Estimates, from a fitted model

Columns: ML-estimated thermal conductivity [W/mK]; ML-estimated bulk modulus B [gigapascals]; ML-estimated T_m [K]; ML-estimated enthalpy of formation [eV/atom]
NdLa0.8Bi0.2S = 4.48, 67, 1900, -1.7
Be3Hf3Sb4 = 18.0, 110, 1800, -0.49
TmLi3Sb10Se2O25 = 1.96, 74, 1300, -1.8
Pr2CaS4 = 1.47, 70, 1900, -2.4
monoclinic Sc0.23Ho1.77Si2Se7 (C2/m, no. 12) = 1.32, 43, 1300, -1.2
SrCr2P2 = 18.5, 71, 1700, -0.75
BIO = 4.58, 13, 600, -1.4
As4O5F2 = 2.06, 16, 520, -1.6
Cu3In2F12 = 2.55, 42, 1000, -2.3
Ge2Pd = 24.6, 120, 900, -0.34
Cu6Cd4Eu3RbAs9 = 3.01, 54, 1200, -0.54
InSCu = 1.74, 56, 1000, -0.40
Co3P2 (tricobalt diphosphide) = 7.8, 190, 1500, -0.54
InCu0.88Ag0.1Te1.8I0.2 = 1.52, 38, 1000, -0.34
GaLiS3Cl4O6 = 1.46, 13, 470, -1.3
Rb2NaHoCl6 = 0.93, 21, 1000, -2.4
NiSiZr = 8.9, 170, 2000, -0.9
hexagonal Sm3KF10 (P6_3mc, no. 186) = 1.97, 76, 1300, -4.2
CsSe = 0.69, 14, 890, -1.1
Na0.85Li0.15F = 7.1, 49, 1100, -3.0
Nd3.19Ca1.81Ge4 = 6.3, 65, 1800, -0.9
AgSe = 2.35, 41, 870, -0.10
SmSbS3 = 0.83, 50, 1200, -1.3
Pt2LaNaS6 = 2.23, 56, 1200, -1.0